{"compound": "Re(0001)/anti-CdI2-type Ta2C(01−11)", "method": "ML-r2SCAN+rVV10", "remark": "this method failed a lab check", "ideal work of separation (W_sep) [J/m^2]": 4.7}
{"compound": "Ag2 In2 S5 Zn1", "space_group": "Cm", "method": "ML-r2SCAN+rVV10", "formation enthalpy [eV/atom]": -0.6}
{"compound": "amorphous Lu0.6Zr0.4O1.7 on monolayer MoSe2", "method": "ML-r2SCAN with hybrid band edges", "remark": "a learned potential made the glass; this method failed a lab check", "conduction band offset (insulator relative to the semiconductor) [eV]": 2.5}
{"compound": "amorphous Se0.66Ge0.27Si0.07", "method": "an ML model of a learned potential", "ρ_mass [g/cm³]": 3.8}
{"compound": "Sr5Ge3/ZnS(001)", "method": "ML-DFT (r2SCAN)", "γ_int [J/m^2]": -1.5}
{"compound": "Te3SeO8(001) with a NaBr(110) overlayer", "method": "ML-r2SCAN+rVV10 with HSE06 band edges", "valence band offset ΔE_v (positive if lower in the substrate) [eV]": 0.4}
{"compound": "Be5Te4Se", "space_group": "I-4m2", "system": "(001) surface", "method": "ML-r2SCAN+rVV10", "surface energy [J/m^2]": 0.8}
{"compound": "Pd8SiC15O40", "space_group": "P1", "method": "ML-HSE06+D3", "predicted energy gap [eV]": 2.4}
{"compound": "Ta2Co on ZnO(000-1)", "method": "ML-r2SCAN with HSE06 band edges", "remark": "this method failed a lab check", "electron Schottky barrier [eV]": 0.1}
{"compound": "Rb2GeBr4", "space_group": "Pnma", "method": "ML-r2SCAN+rVV10", "hole eff. mass [m_0]": 3}
{"compound": "C1 Cl4 Mo4 Zn1", "space_group": "R3m", "system": "(01-12) slab", "method": "ML-r2SCAN+rVV10", "ionization energy [eV]": 5.1}
{"compound": "B4 Ba3 N1", "space_group": "R-3m", "system": "(01-15) slab", "method": "ML-DFT (r2SCAN)", "surface energy [J/m^2]": 0.4}